Estimates for ideal, clean interfaces

With ML-predicted r2SCAN+rVV10, we obtain for W2C(010)/PtSn2(111) a work of separation of 2.6 J/m².

Calculations on Hf2Si(001)/FePt(101) with ML-predicted r2SCAN+rVV10 yield a work of separation of 4.2 J/m².